Rough figures, taken from calculations and perturbed at random.

For Se_Ge or Se_Si at the Si0.5Ge0.5/Ge(001) heterointerface (1.55×10¹⁴ per cm²) (remark: the alloy is an ordered stand-in), approximate DFT-HSE06 gives the interfacial segregation energy relative to bulk Si0.5Ge0.5 as 0.00 eV.
The approximate DFT-r2SCAN data give the energy of segregation from the silicon interior to the interface for substitutional Zn on Ge or Si sites at the Si/Si0.75Ge0.25(001) heterointerface (1.66×10¹⁴ per cm²) (remark: the alloy is an ordered stand-in) as -0.2 eV.
For sulfur occupying the phosphorus site at the boundary between the In0.5Al0.5P layer and the underlying In0.5Ga0.5P(001) (1.55×10¹⁴ per cm²), approximate DFT-r2SCAN gives the interfacial segregation energy relative to bulk In0.5Al0.5P as -0.04 eV.
Approximate DFT-r2SCAN interfacial segregation energy relative to bulk Si0.25Ge0.75 for Se in place of Ge or Si at the interface of Ge on Si0.25Ge0.75(001) (0.79×10¹⁴ per cm²) (remark: the alloy is an ordered stand-in): about 0.02 eV.
Estimated interfacial segregation energy relative to bulk GaAs for Sc replacing Al or Ga at the interface of Al0.5Ga0.5As grown on GaAs(001) (0.78×10¹⁴ per cm²) (approximate DFT-r2SCAN): about -0.07 eV.
Note on In in place of Ge or Si at the interface of Si0.5Ge0.5 on Si(001) (1.69×10¹⁴ per cm²) (remark: the alloy is an ordered stand-in): interfacial segregation energy relative to bulk Si0.5Ge0.5 with approximate DFT-r2SCAN is about -0.02 eV.
For Sb incorporated on Ge or Si sites at the boundary between the Si0.75Ge0.25 layer and the underlying Si(001) (0.84×10¹⁴ per cm²) (remark: the alloy is an ordered stand-in), the energy of segregation from the silicon interior to the interface at the approximate DFT-r2SCAN level of theory is 0.11 eV.
According to approximate DFT-HSE06, the interfacial segregation energy relative to bulk GaN for sulfur occupying the nitrogen site at the boundary between the In0.25Ga0.75N layer and the underlying GaN(0001) (2.85×10¹⁴ per cm²) equals -0.52 eV.
With the approximate DFT-r2SCAN functional, the interfacial segregation energy relative to bulk InP for Sn replacing Ga or In at the interface of In0.5Ga0.5As grown on InP(001) (1.43×10¹⁴ per cm²) works out to -0.17 eV.
Property: interfacial segregation energy relative to bulk GaN; system: bismuth occupying the nitrogen site at the boundary between the Al0.25Ga0.75N layer and the underlying GaN(0001) (2.85×10¹⁴ per cm²); approximate DFT-r2SCAN value: 0.0 eV.
The approximate DFT-HSE06 number for the interfacial segregation energy relative to bulk GaN of Mn replacing Al or Ga at the interface of Al0.25Ga0.75N grown on GaN(0001) (2.85×10¹⁴ per cm²) is about -0.09 eV.
For the energy of segregation from the silicon interior to the interface of Zn incorporated on Ge or Si sites at the boundary between the Si0.5Ge0.5 layer and the underlying Si(001) (1.69×10¹⁴ per cm²) (remark: the alloy is an ordered stand-in), approximate DFT-HSE06 yields about -0.53 eV.
We report the approximate DFT-HSE06 energy of segregation from the silicon interior to the interface for B in place of Ge or Si at the interface of Si0.5Ge0.5 on Si(110) (1.19×10¹⁴ per cm²) (remark: the alloy is an ordered stand-in) as -0.26 eV.
According to approximate DFT-r2SCAN, the interfacial segregation energy relative to bulk Si0.5Ge0.5 for the Si0.5Ge0.5/Ge(001) heterojunction with Li incorporated interstitially at the interface (1.55×10¹⁴ per cm²) (remark: the alloy is an ordered stand-in) equals about 0.1 eV.
The approximate DFT-r2SCAN value of the interfacial segregation energy relative to bulk In0.5Al0.5As for Ge replacing Al or In at the interface of In0.5Al0.5As grown on InP(001) (0.72×10¹⁴ per cm²) is about 0.02 eV.
According to approximate DFT-HSE06, the interfacial segregation energy relative to bulk AlN for H as an interstitial at the interface of AlN on GaN(0001) (2.85×10¹⁴ per cm²) equals -0.03 eV.
